MnNi2Rh (P4/mmm) | ML-r2SCAN | interband contribution to ε_2 at 1 eV: 41
potassium titanium selenide K6Ti3Se11 (No. 10) | ML-r2SCAN+rVV10 | average phonon frequency: 141 cm⁻¹
TmBi2O4I (No. 123) | ML-r2SCAN | total infrared intensity: 7422 km/mol
Ca16Bi4Sb3N9 (P3m1) | ML-r2SCAN | second-order elastic constant C12: 38 GPa
Y6S11 (P2/c) | ML-r2SCAN+rVV10 | predicted ∂E_g/∂(ln V): 3.2 eV
C5H10F2O2 (No. 9) | ML-r2SCAN + spin-orbit coupling | conduction-band spin splitting: 0 meV
cesium silver thorium sulfide CsAgThS3 (No. 63) | ML-r2SCAN+rVV10 shifted to the HSE06 gap | linear absorption coefficient (direct transitions, 589 nm): 0 per μm
PbSnAs2S6 (No. 146) | ML-r2SCAN+rVV10 | predicted direct band gap: 1.4 eV
intermetallic La7Sc2Ni2Au4 (No. 44) | ML-r2SCAN | interband contribution to ε_2 at 0.75 eV: 53
Y5PdIn2 (Pbam) | ML-r2SCAN | absorption cross section per unit volume of a small sphere in water from 700 to 1350 nm: 6.0 μm²/μm³
potassium samarium selenide KSmSe2 (No. 166), temp. 300 K | ML-r2SCAN+rVV10 | κ_L along c: 2.4 W/(m·K)
francium lead oxide Fr2PbO2 (No. 2) | ML-r2SCAN | elastic anisotropy index Aᵁ: 1.1
intermetallic IrTi2Mo (No. 123) | ML-r2SCAN | resistivity × MFP along the best axis: 8 ×10⁻¹⁶ Ω m²
intermetallic LaFeNiSn2 (No. 44) | ML-r2SCAN | electronic DOS g(E_F): 0.56 per eV per atom
Ca5Rh4Al (P4/mmm) | ML-r2SCAN | second-order elastic constant C66: 33 GPa
scandium rhodium niobium carbide Sc2RhNbC (No. 123) | ML-r2SCAN | resistivity × MFP along the best axis: 10 ×10⁻¹⁶ Ω m²
intermetallic SrRh4Sn2 (No. 136) | ML-r2SCAN | interband contribution to ε_2 at 2 eV: 24
intermetallic Hf2Mo3Al5 (No. 47) | ML-r2SCAN | maximum local moment m_max: 0.27 Bohr magnetons
CsUPa2CuBiS9 (No. 143) | ML-r2SCAN shifted to the HSE06 gap | birefringence value (Δn) at λ = 589 nm: 0.6
intermetallic NbRhZn2 (No. 113) | ML-r2SCAN | density: 9 g/cm^3
Sc16Tl8Bi6Te2S (P4/nmm) | ML-r2SCAN | v_F,rms: 3.3 ×10⁵ m/s
lanthanum silver tin oxide La3AgSnO7 (No. 173) | ML-r2SCAN + spin-orbit coupling | conduction-band spin splitting: 0 meV
Pd(001) deposited on Fe2P-type Pd2Si(11−21) | ML-r2SCAN+rVV10 (remark: this method failed a lab check) | Young contact angle θ_Y: 41 degrees
In0.625Al0.25Ga0.125As/GaPSb (Sb content 56.25%) heterojunction, (110) orientation, at the in-plane lattice constant of InP | ML-HSE06 + spin-orbit coupling | predicted E_g(In0.625Al0.25Ga0.125As): 1.0 eV